ML-r2SCAN with HSE06's shift predicts that melt-quenched amorphous Ta<sub>0.9</sub>Al<sub>0.1</sub>O<sub>2.4</sub> (remark: a learned potential made the glass; this method failed a lab check) has an estimated Tauc gap of 4.7 eV.
ML-HSE06 predicts that RbTlCl2 (P4/mmm) has an estimated band gap of 3.4 eV.
ML-HSE06+SOC predicts that the In<sub>x</sub>Al<sub>1−x</sub>As (x = 0.8125)/GaAs<sub>1−x</sub>P<sub>x</sub> (x = 0.3125) interface (substrate: In<sub>0.4375</sub>Ga<sub>0.5625</sub>As(001)) (remark: this method failed a lab check) has a hole barrier from the first layer into the second of -0.1 eV.
ML-HSE06 gives Al2 Ge1 Te1 (R-3m) an estimated band gap of 0.8 eV.